compound & symmetry & system & method & remark & result \\
\hline
amorphous Mg55Sb35Ti10 oxide & - & - & an ML model of a learned potential & - & density 4.0 g cm⁻³ \\
film of cubic K$_2$SnCl$_6$(111) on tetragonal MgAs$_4$(103) & - & - & ML-r2SCAN+rVV10 with HSE06 band edges & - & valence band offset ΔE$_v$ (positive if lower in the substrate) -3.0 eV \\
Li$_3$Bi$_6$BPt$_3$O$_{13}$(100) & P2/m & - & ML-r2SCAN & - & electron work function 4.0 eV \\
Bi$_2$CuOF$_5$ & P-1 & - & ML-HSE06 & - & ion-clamped dielectric constant 3.6 \\
CdBeGe$_2$As$_4$ & I-4 & lithium in an interstitial position & an ML model of the study of a defect (r2SCAN, against HSE06's band edges) & further charges may be stable & mid-gap defect formation energy in the most favourable chemical-potential limit 0.8 eV \\
BaPt/amorphous HfSiO$_4$ interface, with 7 interfacial O atoms per nm² & - & - & ML-r2SCAN & a learned potential made the glass & work of adhesion W$_{ad}$ for rigid separation 2.0 J m⁻² \\
cubic AgSbF$_6$(110) on a hexagonal CdSe(11-20) substrate & - & - & ML-r2SCAN+rVV10 & this method failed a lab check & work of interfacial separation 0.5 J m⁻² \\
Ta$_2$MnTe$_7$(100) & I-4m2 & - & ML-r2SCAN & - & electron work function 4.9 eV \\
Au$_3$Rh$_3$Pd$_6$Ir$_7$Sn$_{12}$ & R-3m & - & ML-revTPSS & - & predicted E$_g$ 0.0 eV \\
Zn$_2$Ac$_2$O$_5$ & Pnma & - & ML-r2SCAN+U & - & m$_h$* 0.9 m0 \\
PdTe (palladium monotelluride) & R-3m & one palladium and one tellurium atom with their lattice sites swapped, charge: 0 & ML-r2SCAN+rVV10 & - & site-exchange energy for two neighboring atoms 2.3 eV \\
Ca$_6$GeSe$_8$ & Fm-3m & - & ML-r2SCAN & - & compression modulus 46 GPa \\
crystalline Zr$_3$BaC$_4$/amorphous Al$_2$O$_3$ interface, with 4.5 interfacial O atoms per nm² & - & - & ML-r2SCAN & a learned potential made the glass; this method failed a lab check & effective work function (EWF) 3.5 eV \\
Si$_{18}$H$_{28}$P$_2$O$_2$ & P-1 & - & ML-r2SCAN+rVV10 & - & m$_h$* 4 m0 \\
CeLiO$_2$ & Pnma & - & ML-r2SCAN and HSE06 & - & ε$_s$ 20 \\
Ta & Im-3m & dilute Hf solute & ML-r2SCAN & - & heat of solution with respect to the pure elemental solute 0.5 eV \\
ZnO(000-1) with a Zr$_2$Rh overlayer & - & - & ML-r2SCAN with HSE06 band edges & this method failed a lab check & φ$_{Bn}$ -0.1 eV \\
IrSbS & Pbca & Cl on S's site, in the growth that favours it most & ML-r2SCAN with HSE06 band edges & further charges may be stable & formation energy (E$_F$ = E$_g$/2) 1.2 eV \\
Bi$_2$In$_2$H$_2$IBr & P3m1 & - & ML-HSE06+D3 & - & predicted E$_g$ 0.5 eV \\
Y$_3$ScV$_3$Si$_6$Rh & I-4m2 & - & ML-r2SCAN & - & modulus of rigidity 79 GPa \\
ZnLa$_2$Ge & P2$_1$/m & - & ML-r2SCAN & - & plasma frequency ω$_p$ 2.1 eV \\
Sr2H2S & P-3m1 & at 300 K & ML-r2SCAN+rVV10 & - & isotope-pure lattice thermal conductivity (LTC) 8 W/mK \\
orthorhombic Cu$_2$GeTe$_3$(010) on a hexagonal Zr$_3$Al$_3$C$_5$(0001) substrate & - & - & ML-r2SCAN+rVV10 & this method failed a lab check & work of interfacial separation 1.7 J m⁻² \\
CdHf$_2$B$_3$ & P-3m1 & - & ML-r2SCAN & - & ΔH$_f$ -0.8 eV per atom \\
a-GeAlON (20.8 at.% Ge, 19.2 at.% Al, 39.6 at.% O and 20.4 at.% N) & - & - & an ML model of a learned potential & - & density 3.6 g cm⁻³ \\
a-SiYON (25.9 at.% Si, 13.4 at.% Y, 38.2 at.% O and 22.5 at.% N) & - & - & ML-r2SCAN & a learned potential made the glass & ΔE$_{form}$ -2.5 eV per atom \\
MgMoTeO6 & P21212 & N on O's site, in the growth that favours it most & ML-r2SCAN+rVV10 with HSE06 band edges & further charges may be stable & formation energy (E$_F$ = E$_g$/2) 3.3 eV \\
triclinic barium strontium gallium selenide BaSrGa2Se5 & P-1 & - & ML-r2SCAN & - & modulus of rigidity 17 GPa \\
K$_3$Ge$_2$N$_2$(20-1) & P2$_1$/m & - & ML-r2SCAN+rVV10 & - & electron work function 2.2 eV \\
Cd$_2$SeTe(001) with a TaIr overlayer & - & - & ML-r2SCAN with HSE06 band edges & this method failed a lab check & φ$_{Bn}$ 0.1 eV \\
AlCdAgTe$_3$ & Cm & hydrogen in an interstitial position & an ML model of the study of a defect (r2SCAN+rVV10, against HSE06's band edges) & further charges may be stable & mid-gap defect formation energy in the most favourable chemical-potential limit 1.5 eV \\
ScLa$_2$F$_9$ & P-3m1 & - & ML-r2SCAN+U and HSE06 & - & ion-clamped dielectric constant 2.3 \\